Compound; Space group; System; Method; Remark; Result
Pd₃Cu₄Au₄ intermetallic; Immm; neutral V_{Pd} center, Pd-rich; ML-r²SCAN; -; formation energy E_f 1.1 eV
SrO; P63mc; neutral O vacancy, O-rich; ML-r²SCAN; -; formation energy E_f 6.3 eV
TiGeF₈; R3̄; -; ML-r²SCAN; -; m_e* 20 mₑ
Fm-3m BaS(100) on P-3m1 Pr2O3(0001), fit 2; -; -; ML-r2SCAN+rVV10 with HSE06 band edges; 4f levels left out; band offset VBM(BaS) − VBM(Pr₂O₃) 1.0 eV
rhombohedral CuAlO₂(011̄2)/tetragonal LaCuOSe(100) interface; -; -; ML-r2SCAN+rVV10; this method failed a lab check; separation work 0.9 J m-2
NaPbB₅O₉; P2₁/c; temp. 300 K; ML-r²SCAN; -; monoisotopic lattice thermal conductivity 1.5 W/mK
Cu(111) deposited on BP(110); -; -; ML-r2SCAN+rVV10; this method failed a lab check; ideal work of separation (W_sep) 2.4 J m-2
Sr₂La₃ScMnNi₂O₁₂; P1̄; -; ML-r2SCAN+U; -; hole effective mass m_p* 1.3 mₑ
Cu2MnSc2O6; P2/m; -; ML-r2SCAN+U; -; bulk modulus B 136 GPa
YTiBO₅; C2/c; -; ML-r²SCAN; -; orientation-averaged linear expansion coefficient α(300 K) 7 ppm/°C
FeAlSeO₆; P3̄1c; -; ML-r2SCAN+U and HSE06; -; high-frequency relative permittivity 4.4
tetragonal InGaP₂(100) [zincblende (110)]/cubic RbH(110) stack; -; -; ML-r2SCAN+rVV10 with HSE06 band edges; -; band offset VBM(InGaP₂) − VBM(RbH) 2.1 eV
MgNbRuAl intermetallic; F4̄3m; V_{Al} center; ML-r2SCAN with HSE06 band edges; further charges may be stable; (+/0) level relative to the valence band maximum 0.2 eV
Pt(001) deposited on PbF₂(110); -; -; ML-r2SCAN+rVV10 with HSE06 band edges; -; barrier height Φ_Bn 3.2 eV
Nb2Ir2TaBi; I-42d; -; ML-r²SCAN; -; rigidity modulus 75 GPa
thallium gold selenide (Tl₃AuSe₃); P2₁/m; Se_{Tl} center; ML-HSE; further charges may be stable; (+/0) level relative to the valence band maximum 0.5 eV
yttrium titanium zinc carbide (Y₄Ti₂Zn₃C₃); C2/c; -; ML-r²SCAN; -; ħω_p 2.0 eV
YAuIn₂ intermetallic; I4/mmm; (1 1 6) slab; ML-r²SCAN; -; vacuum work function 3.9 eV
cubic Fe(100)/orthorhombic perovskite KNbO₃(100) stack, fit 2; -; -; ML-r2SCAN+rVV10 with HSE06 band edges; this method failed a lab check; barrier height Φ_Bn 0.0 eV
RaCa₂Ge₃O₉; P1̄; (0 1 0) slab, from the bulk band edges; ML-r²SCAN; -; ionization energy 6.7 eV
Cd₂SnGeSb₄; I4̄; -; ML-HSE; -; predicted bandgap energy 0.2 eV
SnTeSe; Ima2; F_{Te} center; ML-r2SCAN+rVV10 with HSE06 band edges; further charges may be stable; (+/0) level relative to the valence band maximum 0.7 eV
Ni(111) deposited on NaCl(001); -; -; ML-r2SCAN+rVV10; this method failed a lab check; ideal work of separation (W_sep) 0.5 J m-2
FeRu3; Pm-3m; -; ML-r2SCAN, quasi-harmonic to first order; -; average linear CTE at 300 K (r2SCAN) 9 ppm/°C